| Compound | Space group | Functional | Hole mass [m_0] |
|---|---|---|---|
| BiLi₂Cs | Pmmn, orthorhombic | ML-r2SCAN+rVV10 | 0.46 |
| Ti3Zn3SnO11 | R-3c | ML-DFT (r2SCAN) | 2.52 |
| K2MgPbS4 | I-4 | ML-DFT (r2SCAN) | 1.83 |
| Rb₂S₂O₃·H₂O | C2/m, monoclinic | ML-DFT (r2SCAN) | 7.6 |
| TaTi₂FeO₈ | Pmma, orthorhombic | ML-r2SCAN+U | 2.18 |
| Rb3Ba2AcO6 | C2/m | ML-DFT (r2SCAN) | 3.04 |
| MgMnF5 | P-1 | ML-r2SCAN+U | 7.8 |
| PbSrLi₂O₄ | I4̄2m, tetragonal | ML-DFT (r2SCAN) | 2.48 |